ML-DFT-r2SCAN gives Ti4Zn2CN [Immm, #71] a SOC-corrected cohesive energy of 5.16 eV/atom.
ML-HSE06 + SOC predicts that HgxMg1−xTe (x = 0.4375)/InSb, pseudomorphic on Cd0.8125Mg0.1875Te(001) has a predicted band gap E_g of the second layer of 0.097 eV.
ML-DFT-r2SCAN gives RbBiCr2O8 [Pnna, #52] an elastic stiffness constant C11 of 45 GPa.
ML-r2SCAN and HSE06 predicts that Gd2TiO5 [P21/c, #14] has a total integrated IR intensity of 7497 km/mol.
ML-r2SCAN+rVV10 and r2SCAN gives AcSe3 [P21/m, #11] a hole-polaron mass m_pol of 1.73 m_e.
ML-DFT-r2SCAN predicts that Hf3Sn3SbIr7 [P4mm, #99] has an average volume per atom of 18.2 Å³/atom.
ML-DFT-r2SCAN predicts that Rh7Ca2 [P-31m, #162] has an elastic stiffness constant C12 of 125 GPa.
ML-r2SCAN with HSE06 band edges gives interstitial H (H(i)) in copper scandium oxide [R-3m, #166] (Δμ at the growth limit of lowest defect ΔH_f) (remark: further charges may be stable) a defect formation energy of the +1 charge state for E_F at the valence band edge of 0.33 eV.
ML-DFT-r2SCAN predicts that RuGa3 [Pm-3m, #221] has an absorption cross section per unit volume of a small sphere in water from 700 to 1350 nm of 9.8 μm²/μm³.
ML-r2SCAN+rVV10 gives tetragonal Ba3SiO5(110) with a rhombohedral CaPtF6(01-12) overlayer a dipole potential step across the interface of 2.40 eV.
ML-DFT-r2SCAN predicts that AuCu2Pt [Cm] has a smallest principal Drude plasma energy ħω_p of 6.04 eV.
ML-r2SCAN with HSE06 band edges gives substitutional Fe on the Ca site (FeCa) in orthorhombic dicalcium stannide (Δμ at the growth limit of lowest defect ΔH_f) (remark: further charges may be stable) a defect formation energy of the -1 charge state for E_F at the valence band edge of 1.88 eV.